Tm3V4BO16 (Amm2) was studied in ML-DFT (r2SCAN), where its low-frequency dielectric constant equals 11.1.
Sr9Sn4B42O2F22 (P-1, No. 2) was studied in ML-hybrid DFT (HSE06), where its ion-clamped dielectric constant equals 4.73.
LaBe12Ge (C2/m) was studied in ML-DFT (r2SCAN), where its shear elastic modulus equals 109 GPa.
SrPd4Zn (P-6m2, No. 187) was studied in ML-DFT (r2SCAN), where its K0 equals 114 GPa.
Within an ML model of the study of adsorption in HSE06+D4 (starting from r2SCAN's structures), LaPtIn2(112) (Cmcm, No. 63) is found to have an adsorption energy of sulfur from HSE06 with the D4 dispersion correction of -2.15 eV.
Within an ML model of a dielectric-dependent hybrid + spin-orbit coupling, the interface of BaSnxTi1−xO3 (x = 0.25) with NaSbO3, coherently strained to (001)-oriented BaHf0.25Ti0.75O3 (remark: this method failed a lab check) is found to have a conduction band offset ΔEc (positive if lower in BaSn0.25Ti0.75O3) of -1.31 eV.
La5O2NSe4 (C2/m, No. 12) (absolute temperature 300 K) was studied in ML-DFT (r2SCAN), where its isotopically pure κph equals 2.14 W/mK.
The N_Se defect in lanthanum copper oxyselenide (LaCuOSe) (P4/nmm, No. 129) (growth conditions giving the lowest defect formation energy) was studied in ML-r2SCAN with HSE06 band edges (remark: further charges may be stable), where its formation energy (EF = Eg/2) equals 3.39 eV.
Mn5Al6(013) (Immm, No. 71) was studied in ML-DFT (r2SCAN), where its ΔE_H* (r2SCAN) equals -0.54 eV.
Within ML-DFT (r2SCAN), TiMo (Pm-3n, No. 223) (remark: without LO-TO splitting) is found to have a maximum zone-center phonon frequency (no LO-TO splitting) of 258 cm⁻¹.
Within an ML model of the study of adsorption in HSE06+D4 (starting from r2SCAN's structures), URuGa(10-10) (P6_3mc, No. 186) is found to have an adsorption energy of oxygen from HSE06 with the D4 dispersion correction of -2.22 eV.
the La3TaO7(110) [Cmcm]/TeO2(110) [P4_12_12] heterointerface was studied in ML-r2SCAN+rVV10 with HSE06 band edges, where its valence band offset ΔEv (positive if lower in TeO2) equals -0.01 eV.
Within ML-r2SCAN+rVV10, amorphous Al67Si33 oxynitride with 30% N (remark: a learned potential made the glass) is found to have a material density of 3.00 g/cm3.
Within ML-DFT (r2SCAN), La2Sn3Au2O6 (C2/m, No. 12) is found to have an estimated band-gap energy of 0.00 eV.
LaCdCo2Mo2O2 (Imm2, No. 44) was studied in ML-DFT (r2SCAN), where its shear elastic modulus equals 61 GPa.
K8Pb3MgCl16 (C2/m) was studied in ML-r2SCAN+rVV10, where its hole effective mass equals 3.6 m0.
Er2OS2 (P2_1/c, No. 14) was studied in ML-DFT (r2SCAN), where its low-frequency dielectric constant equals 16.5.
Within ML-DFT (r2SCAN), ZnGa2SiAs4 (I-4) is found to have a shear elastic modulus of 47.7 GPa.
Within ML-DFT (r2SCAN), KNb(BO3)2 (P-1) is found to have a low-frequency dielectric constant of 10.2.
Within an ML model of a dielectric-dependent hybrid + spin-orbit coupling, the interface of BaZrO3 with BaxPb1−xSnO3 (x = 0.5), coherently strained to (001)-oriented YInO3 (remark: this method failed a lab check) is found to have a conduction band offset ΔEc (positive if lower in BaZrO3) of -1.76 eV.
Within ML-DFT (r2SCAN), Cs3KSr4Lu4Te4O24 (P-42m, No. 111) is found to have a K0 of 132 GPa.
Zr2CTe(0001) (R3m, No. 160) was studied in an ML model of the study of adsorption in HSE06 (starting from r2SCAN's structures), where its ΔE_ads(H2O) at the HSE06 level equals -1.16 eV.
Within ML-r2SCAN+rVV10, TaC(100) [Fm-3m] on a BaSnO3(110) [Pm-3m] substrate (remark: this method failed a lab check) is found to have a work of separation of 1.88 J m⁻².
LuAsO3 (R3m, No. 160) was studied in ML-hybrid DFT (HSE06), where its ion-clamped dielectric constant equals 3.16.